Estimated by a model fitted to DFT

Crystal  Method  Remark  Result
SrTl(110) (Pm3̄m)/BaTiO₃(110) (P4mm) junction  ML-r2SCAN+rVV10  this method failed a lab check: work of separation  interface separation energy 1.68 J m⁻²
Fm-3m Au(110) on P21/m Pt6Si5(001)  ML-r2SCAN+rVV10  -  interface separation energy 2.48 J m⁻²
PtTe₂(0001) (P3̄m1)/WB₂(0001) (P6₃/mmc) junction  ML-r2SCAN+rVV10  -  interface separation energy 2.13 J m⁻²
YPd₃(100) (Pm3̄m)/Ba₂SnO₄(001) (I4/mmm) junction  ML-r2SCAN+rVV10  this method failed a lab check: work of separation  interface separation energy 1.92 J m⁻²
Nb(110) (Im3̄m)/Ni₃Si(100) (Pm3̄m) junction  ML-r2SCAN+rVV10  -  interface separation energy 5.18 J m⁻²
LuMg(110) (Pm3̄m)/Ta₃N₅(001) (Cmcm) junction  ML-r2SCAN+rVV10  this method failed a lab check: work of separation  interface separation energy 3.09 J m⁻²
I4/mmm Ca4As2O(001) on F-43m ScNiBi(110)  ML-r2SCAN+rVV10  -  interface separation energy 0.92 J m⁻²
Pm-3m ScPd3(100) on Ibam SiSe2(110)  ML-r2SCAN+rVV10  this method failed a lab check: work of separation  interface separation energy 0.99 J m⁻²
Ca₃WO₆(001) (P2₁/c)/CaF₂(110) (Fm3̄m) junction  ML-r2SCAN+rVV10  -  interface separation energy 1.1 J m⁻²
Fe₃O₄(110) (Fd3̄m)/Ti₃AlN(110) (Pm3̄m) junction  ML-r2SCAN+rVV10  -  interface separation energy 4.46 J m⁻²
Fm-3m Ir(111) on Pm-3m Ca3BiN(100)  ML-r2SCAN+rVV10  this method failed a lab check: work of separation  interface separation energy 2.05 J m⁻²
Pm-3m LaMg(110) on Cmce KO(110)  ML-r2SCAN+rVV10  this method failed a lab check: work of separation  interface separation energy 0.84 J m⁻²
CrO₂(101) (P4₂/mnm)/Mg(0001) (P6₃/mmc) junction  ML-r2SCAN+rVV10  -  interface separation energy 2.7 J m⁻²
Zn(0001) on Ti5Si3(10−10) (Mn5Si3 structure)  ML-r2SCAN+rVV10  this method has passed no lab check, and failed one on pairs that react  work of interfacial separation per unit area 2.13 J m⁻²
C2/m Nb2Se(100) on Fm-3m Ca(110)  ML-r2SCAN+rVV10  -  interface separation energy 1.36 J m⁻²
CuBr(110) (F4̄3m)/Se(101̄0) (P3₁21) junction  ML-r2SCAN+rVV10  -  interface separation energy 0.2 J m⁻²